Estimates, from a fitted model

# ML-estimated dielectric constant; ML-estimated Debye temperature [K]
NbAsO4.3S0.7: 18.7, 325
Rb$_2$Nd$_4$Al$_2$Ga$_2$S$_{13}$: 12.6, 255
Nd2Mg4Bi2P2O15: 15.6, 404
B$_2$F$_{12}$WZn: 4.56, 273
Nd$_2$Te$_4$O$_{15}$: 14.1, 395
MnBi$_3$Au$_9$O$_{20}$: 13.1, 241
ordered FK$_{0.5}$Li$_{0.5}$: 6.6, 431
Cd$_4$V$_2$O$_9$: 11.1, 335
Ba$_{0.71}$Eu$_{0.29}$ZrO$_3$: 37.5, 479
YMn2TaO6: 21.5, 448
Ba2Cu(IO)2: 9.2, 173
Gd$_2$KNbO$_6$: 20.9, 387
Ca$_{0.8}$Pb$_{0.2}$O: 24.9, 446
NaH$_4$IN$_2$O$_2$F$_2$: 5.2, 223
LaO$_8$RbS$_2$: 8.5, 348
Ba$_2$ErTaO$_6$ [#12]: 33.0, 414
Tl$_{0.2}$Cs$_{0.8}$I: 6.9, 101
Ba$_2$CeIrO$_6$: 22.6, 323
Ca$_{0.67}$La$_{0.33}$MnO$_3$: 30.8, 583
Cd3TeO6: 12.5, 342
SmGaO3: 19.6, 513
TmIn2H3Pt2O10: 13.0, 368
Ba$_2$Mg$_{0.92}$Zn$_{0.08}$WO$_6$: 18.6, 413
Ni(BiF$_4$)F: 11.3, 303
BaAl$_{12}$O$_{19}$: 10.7, 760
SnH$_6$P$_2$O$_{10}$: 6.0, 397
Na2GeTeSe6: 13.3, 175
KHgBr3: 12.7, 126
VFeH2S5: 9.2, 260
Li$_3$SbTl$_{0.059}$O$_{4.0481}$S$_{0.0409}$: 11.5, 526
SnTlI3: 27.1, 110
Ce$_2$MnCoO$_6$: 20.0, 400